# Values estimated by a neural network for materials that may not exist (not calculations)

[ML-r2SCAN with HSE06 band edges] GaGeSi (space group C2, #5), phosphorus dopant on a silicon site (PSi) (remark: further charges may be stable): transition level above valence band (+1/0) = 1.08 eV
[ML-DFT-HSE06] Ag₃(PaF₆)F₂ (space group C222, #21): electronic permittivity = 2.53
[ML-DFT-r2SCAN] Mn₅CP₂ (space group Pmna, #53), single C ↔ P site swap, charge: 0: energy to exchange two nearby atoms = 2.28 eV
[ML-DFT-r2SCAN] a-HfO₂–AuSi₃ interface (remark: a learned potential made the glass): unrelaxed work of separation = 2.09 J/m²